Calculated results with some random noise added

approximate HSE gives H migration by the interstitial mechanism in SiO2 (space group P3221) (α-quartz, charge -1) a migration barrier (along [0 0 1]) of 0.18 eV.
approximate HSE predicts that Zn-vacancy-assisted migration of Zn-site Ca in zinc oxide (space group P63mc, #186) (wurtzite, -2 charge state) has a migration barrier (within the (0 0 1) plane) of 1.57 eV.
approximate r²SCAN gives Ti-vacancy-assisted migration of Ti-site Mn in titanium disilicide (space group Fddd, #70) (C54) a migration barrier (along [0 1 1]) of 4.22 eV.
approximate r²SCAN predicts that Mn_i migration in gallium oxide (space group C2/m, #12) (β-phase, +3 charge state, unpaired electrons: 4) has a migration barrier (along [0 1 0]) of 0.29 eV.
approximate HSE predicts that S-vacancy-assisted migration of S-site Se in zinc sulfide (space group F-43m, #216) (zinc-blende, +2 charge state) has a migration barrier (in all three dimensions) of 1.99 eV.
approximate r²SCAN gives Ni_i migration in alumina (space group R-3c, #167) (corundum, neutral) a migration barrier (in all three dimensions) of 1.8 eV.
approximate HSE predicts that Na_i migration in hafnium silicate (space group I41/amd, #141) (zircon-type, +1 charge state) has a migration barrier (along [0 0 1]) of 0.81 eV.
approximate r²SCAN predicts that He migration by the interstitial mechanism in Y2O3 (space group Ia-3) (bixbyite, charge 0) has a migration barrier (in all three dimensions) of 0.56 eV.
approximate HSE predicts that Li_i migration in scandium oxide (space group Ia-3, #206) (bixbyite, +1 charge state) has a migration barrier (in all three dimensions) of 0.46 eV.
approximate r²SCAN predicts that Ag migration by the vacancy mechanism in Al (space group Fm-3m) (fcc, on Al's site, paired with a vacancy of Al) has a migration barrier (in all three dimensions) of 1.02 eV.
approximate r²SCAN predicts that Br_i migration in gallium nitride (space group P63mc, #186) (wurtzite, +1 charge state) (remark: In r2SCAN a form with the displaced host atom further from the guest, or the host further rearranged, lies up to 0.2 eV below the lowest compact form) has a migration barrier (within the (0 0 1) plane) of 1.21 eV.
approximate r²SCAN gives F migration by the vacancy mechanism in ZrSiO4 (space group I41/amd) (zircon-type, on O's site, paired with a vacancy of O, charge +1) (remark: At the highest saddle the closed shell isn't the lowest electronic state) a migration barrier (in all three dimensions) of 4.15 eV.